Machine-learning estimates, not calculations

ML-predicted HSE run on α-quartz SiO2 [P3221], interstitial N next to interstitial Na (remark: shallow levels aren't counted) finished: transition level above valence band (+3/+2) = 0.24 eV
ML-HSE run on InGaZnO4 [P2/m, No. 10], barium-lanthanum pair (Ba_In–La_Zn), ordered alloy structure finished: binding energy (positive if they attract) (Fermi level at mid-gap) = 0.36 eV